Estimated by a model fitted to DFT

We ran surrogate HSE06 on Ga on O's site next to interstitial Mn in bixbyite In2O3 (remark: shallow levels aren't counted) and found that its +2/+1 level, VBM-referenced is 1.97 eV. We ran ML-predicted HSE06 on Cd on Hf's site next to Sr on Hf's site in monoclinic HfO2 (P21/c) and found that its binding energy with pair and constituents neutral is 1.06 eV. We ran ML-HSE06 on a complex of Re on the Al site and a Co atom at an interstitial site in α-Al2O3 (remark: shallow levels aren't counted) and found that its (-1/-2) level measured from the valence band maximum is 7.39 eV. We ran ML-estimated HSE06 on an interstitial Cl atom in the first coordination shell of C occupying one Zr site in monoclinic ZrO2 (P21/c) and found that its association energy for C_Zr(-4) + Cl_i(-1) → C_Zr–Cl_i(-5) is 0.9 eV. When P on Ge's site next to interstitial Ni in α-Ge is calculated with estimated HSE06, the binding energy for all-neutral constituents is 0.02 eV. We ran ML-estimated HSE06 on a complex of lanthanum on the indium site and a S_O substitution in crystalline InGaZnO4, with Ga and Zn ordered in rows and found that its binding energy evaluated at the conduction band's bottom is -0.06 eV. We ran estimated HSE06 on a single K interstitial immediately neighbouring a single N atom replacing B in bulk hexagonal BN and found that its binding energy (positive if they attract) (N_B(0) + K_i(-1) → N_B–K_i(-1)) is 3.61 eV. We ran ML-predicted HSE06 on a Be interstitial paired with interstitial H in cubic CaF2 and found that its E_B (neutral) is 1.88 eV. When a complex of substitutional Te on the Si sublattice and substitutional Zr on the Si sublattice in diamond cubic Si is calculated with estimated HSE06, the binding energy of the complex formed via Te_Si(0) + Zr_Si(0) → Te_Si–Zr_Si(0) is 0.64 eV. We ran surrogate HSE06 on the nearest-neighbour configuration of In at a site normally held by Ga and the O_i defect in alpha-GaN (remark: shallow levels aren't counted) and found that its ε(0/-2) referenced to the valence band edge is 2.48 eV. When the Ba_Hf-V_Zr pair in HfZrO4 (Pc) (an ordered alloy) is calculated with ML-estimated HSE06, the binding energy evaluated at the host's own trapped hole's level is 1.86 eV. We ran ML-predicted HSE06 on a complex of one Cr atom in an interstitial position and a single Ca atom replacing Si at nearest-neighbour separation in Si2N2O (Cmc21) and found that its binding energy for all-neutral constituents is 4.88 eV. When the Ba_In-Li_In complex in CuAu-I ordered InGaAs2 (P-4m2) (an ordered alloy) is calculated with surrogate HSE06, the complex binding energy, Ba_In(-1) + Li_In(-1) → Ba_In–Li_In(-2) is 0.26 eV. We ran surrogate HSE06 on Ge on C's site next to Zn on C's site in C (Fd-3m) and found that its binding energy, neutral complex from neutral partners is 1.96 eV. When Cu on the Zn sublattice directly beside the Te-on-O substitution in wurtzite ZnO (P63mc) is calculated with ML-estimated HSE06, the binding energy when E_F lies at the conduction band's bottom is 0.61 eV. We ran estimated HSE06 on titanium substituting for zirconium beside a magnesium atom occupying a zirconium site in zircon, ZrSiO4 and found that its charge-conserving binding energy for Mg_Zr(+1) + Ti_Zr(0) → Mg_Zr–Ti_Zr(+1) is 0.21 eV.